formula, space group, system, theory, migration energy ΔEm [eV]
HgAg2GeS4, "Pmn21, orthorhombic", "Ag_i migration, ion charge: 1, path: the easiest", ML-HSE06 on a learned potential's paths, 0.21
Mg3As2, "Ia-3, cubic", "Mg_i migration, ion charge: 2, path: the easiest", ML-HSE06 on a learned potential's paths, 1.10
Sr2Mg4Sn2Ge, C2/m, "Sn migration by the interstitial mechanism, path: the easiest", ML-r²SCAN on a learned potential's paths, 0.62
MgSiN2, "Pna21, orthorhombic", "Mg vacancy (Vac_Mg) diffusion, ion charge: 2, path: the easiest", ML-HSE06 on a learned potential's paths, 0.62
Mn3Po4Se2, "Cm, monoclinic", "Po_i migration, path: the easiest", ML-r²SCAN on a learned potential's paths, 0.22
C22H30NiS4, "P-1, triclinic", "Ni_i migration, ion charge: 2, path: the easiest", ML-HSE06 on a learned potential's paths, 0.93
Br2N2Cl4O, "P6/mmm, hexagonal", "Cl vacancy (Vac_Cl) diffusion, path: the easiest", ML-r²SCAN+rVV10 on a learned potential's paths, 0.56
InTe5, "P-1, triclinic", "In vacancy (Vac_In) diffusion, ion charge: 1, path: the easiest", ML-r²SCAN on a learned potential's paths, 0.95
Os3Ge4As3, "Im-3m, cubic", "Ge vacancy (Vac_Ge) diffusion, path: the easiest", ML-r²SCAN on a learned potential's paths, 1.72
Ga2Ba3O6, "I4/mmm, tetragonal", "O vacancy (Vac_O) diffusion, ion charge: -2, path: the easiest", ML-HSE06 on a learned potential's paths, 0.62
TiLuO3 perovskite, -, "Lu vacancy (Vac_Lu) diffusion, ion charge: 3, path: the easiest", ML-r²SCAN+U on a learned potential's paths, 2.72
Y2CoPtO6, P21/c, "Y migration by the vacancy mechanism, charge: 3, path: the easiest", ML-r²SCAN+U on a learned potential's paths, 2.75
MgS, "Cc, monoclinic", "S_i migration, path: the easiest", ML-r²SCAN+rVV10 on a learned potential's paths, 0.55
FeIn2Y9O18, "R-3, rhombohedral", "Y_i migration, ion charge: 2, path: the easiest", ML-HSE06 on a learned potential's paths, 1.77
SnHfLa, "P4/nmm, tetragonal", "Hf vacancy (Vac_Hf) diffusion, path: the easiest", ML-r²SCAN on a learned potential's paths, 1.35
NaTaS6, Cc, "Ta migration by the vacancy mechanism, charge: 2, path: the easiest", ML-r²SCAN+rVV10 on a learned potential's paths, 1.73
Li9La2H3WS3O19, "Imm2, orthorhombic", "S vacancy (Vac_S) diffusion, ion charge: 3, path: the easiest", ML-HSE06 on a learned potential's paths, 2.35
La3Y2Mg, P4/mmm, "Mg migration by the vacancy mechanism, path: the easiest", ML-r²SCAN on a learned potential's paths, 0.90
LaSeO4Cl, "C2/m, monoclinic", "Cl_i migration, ion charge: 1, path: the easiest", ML-r²SCAN on a learned potential's paths, 0.47
InNi2Zr2Sb, "Pm, monoclinic", "Zr vacancy (Vac_Zr) diffusion, ion charge: 1, path: the easiest", ML-r²SCAN+rVV10 on a learned potential's paths, 2.26
HfCo2Ge, "Fm-3m, cubic", "Hf_i migration, path: the easiest", ML-r²SCAN on a learned potential's paths, 1.21
ZrO2, P42/mnm, "O migration by the vacancy mechanism, path: the easiest", ML-r²SCAN on a learned potential's paths, 1.11
Ga2CaO4, "Pnma, orthorhombic", "O vacancy (Vac_O) diffusion, ion charge: -2, path: the easiest", ML-HSE06 on a learned potential's paths, 0.76
SrBa7Ge8O24, "I4mm, tetragonal", "O vacancy (Vac_O) diffusion, ion charge: -2, path: the easiest", ML-r²SCAN on a learned potential's paths, 0.83
SnO2, "Pbcn, orthorhombic", "O vacancy (Vac_O) diffusion, path: the easiest", ML-r²SCAN on a learned potential's paths, 1.18
YAl(BO3)2, P63/m, "Al migration by the vacancy mechanism, charge: 2, path: the easiest", ML-HSE06 on a learned potential's paths, 2.33
SrBe4SnO7, F-43m, "Be migration by the interstitial mechanism, charge: 2, path: the easiest", ML-r²SCAN+U on a learned potential's paths, 1.22
Fr2S3, "Cmc21, orthorhombic", "Fr vacancy (Vac_Fr) diffusion, ion charge: 1, path: the easiest", ML-HSE06 on a learned potential's paths, 0.29
WZnLuLiO6, "P21, monoclinic", "Li vacancy (Vac_Li) diffusion, ion charge: 2, path: the easiest", ML-HSE06 on a learned potential's paths, 1.02
AlScBa2O5, "Cm, monoclinic", "O vacancy (Vac_O) diffusion, ion charge: -2, path: the easiest", ML-r²SCAN on a learned potential's paths, 0.57
TiZrTm2O6, "P4mm, tetragonal", "Tm vacancy (Vac_Tm) diffusion, ion charge: 3, path: the easiest", ML-HSE06 on a learned potential's paths, 2.41
AgPd2Sr2, "Immm, orthorhombic", "Pd_i migration, path: the easiest", ML-r²SCAN on a learned potential's paths, 0.45